| Compound | Functional | Density [g/cm³] |
|---|---|---|
| amorphous Si51Sc25La24 oxide | an ML model of a learned potential | 3.76 |
| 31.2Al₂O₃·25Y₂O₃·43.8SiO₂ glass | an ML model of a learned potential | 3.54 |
| amorphous Si93Y7 oxynitride with 14% N | an ML model of a learned potential | 2.54 |
| As₁₇Sb₈Te₅₅S₂₀ glass | an ML model of a learned potential | 5.12 |
| 37.5Al₂O₃·52.9TiO₂·9.6Ta₂O₅ glass | an ML model of a learned potential | 4.28 |
| amorphous Ge36As10S54 | an ML model of a learned potential | 3.24 |
| 35.8Ta₂O₅·50.7SiO₂·13.4Sc₂O₃ glass | an ML model of a learned potential | 4.96 |
| Si₀.₅₆Al₀.₃₂Zr₀.₁₂O₀.₉₂N₀.₆₁₃ glass | an ML model of a learned potential | 3.13 |
| Ge₁₀As₁₀Te₂₀Se₆₀ glass | an ML model of a learned potential | 4.48 |
| 29Y₂O₃·58.1TiO₂·12.9SiO₂ glass | an ML model of a learned potential | 4.59 |
| 68.4SiO₂·18.4La₂O₃·8.6Al₂O₃·4.6Ta₂O₅ glass | an ML model of a learned potential | 3.97 |
| amorphous Sb81Ta19 oxynitride with 26% N | an ML model of a learned potential | 5.62 |